To the reader: each result here is what a machine-learned model estimates the named functional would give, not a calculation or measurement. Some random noise has been added.

The table lists the estimated HSE06 binding energy for a single Cl atom replacing O as a nearest neighbour of Fe at an interstitial site in MgO (Fm-3m) (remark: all defects neutral) as 0.86 eV.
Estimated r2SCAN predicts the bulk-to-interface transfer energy (dopant energy at the best interface site minus that in the semiconductor) for substitutional Bi on the Si site at the boundary between Si(111) and a film of VGe2 (remark: an idealized interface) to be -1.19 eV.
For Na at an interstitial site immediately neighbouring Te occupying one O site in Al2O3 (R-3c), the estimated HSE06 binding energy (energy released when two neutral defects form a neutral pair) is 0.11 eV.
The work of separation after relaxation for the CuZn(110)/Ni2Si(210) (Co2Si structure) stack with 1/3 ML of C between the layers (remark: not checked against measurements), according to estimated r2SCAN, is 2.3 J/m2.
With the estimated HSE06 functional, the pair dissociation energy (energy needed to split the neutral pair into isolated neutral defects) for the nearest-neighbour configuration of an extra N atom between lattice sites and interstitial Li in Ga2O3 works out to 2.9 eV.
We consider the Yb3Ge5/Ge(111) interface with interstitial Fe (remark: an idealized interface), for which the estimated r2SCAN segregation energy per dopant atom is -1.7 eV.
Evaluating the work of separation (relaxed separated slabs minus the joined interface, per unit area, with the impurity on its preferred side) for a layer of CuZn(110) on a substrate of baddeleyite-type HfO2(111) with an amount of O equivalent to 0.12 ML sandwiched between them (remark: not checked against measurements) with estimated r2SCAN gives 1.1 J/m².
For the nearest-neighbour pair of Si substituting for O and the C-on-Ge substitution in rutile GeO2, we find the estimated HSE06 complex binding energy (sum of the two neutral formation energies minus that of the neutral pair) to be 3.13 eV.
Our estimated HSE06 estimate of the pair binding energy for one Nb atom in an interstitial position in the first coordination shell of Pt on the Ti sublattice in anatase TiO2 (remark: all defects neutral) is about 3.79 eV.
System: the Cr(110)/rutile-type TiO2(100) junction incorporating 0.17 ML of Cr (remark: this method failed a lab check: a work of adhesion's change between two substrates); functional: estimated r2SCAN+rVV10; relaxed work of separation (cost per unit area of detaching the film, with the impurity on the more favourable face): about 1.49 J/m².
When the 1NN complex of an interstitial O atom with the Ru_i defect in ZnSe is treated with estimated HSE06, the neutral complex binding energy is about 1.93 eV.
With exchange and correlation described by estimated r2SCAN, the segregation energy for one B atom in place of a host Si atom where Re meets Si(110) (remark: an idealized interface) is about -1.13 eV.
We consider As on the Si sublattice at the junction of Sc3Si5 and Si(001) (remark: an idealized interface), for which the estimated r2SCAN best-site segregation energy (interface minus semiconductor interior) is -0.70 eV.
Estimated r2SCAN predicts the solute segregation energy (energy with the dopant at its preferred interface site less that with it in the semiconductor) for one Sc atom in an interstitial position at the interface that Si(001) forms with Ti2Ga3 (remark: an idealized interface) to be -2.0 eV.
Estimated HSE06 puts the trap binding energy (last interstitial only, all species neutral, positive if trapped) for the vacancy-dopant cluster SV in Ge after capturing Ta at an interstitial site at 2.88 eV.
Checked the estimated HSE06 defect-defect binding energy for a complex of the Ga monovacancy and interstitial vanadium at nearest-neighbour separation in zinc-blende GaSb (remark: all defects neutral) and got 3.04 eV.
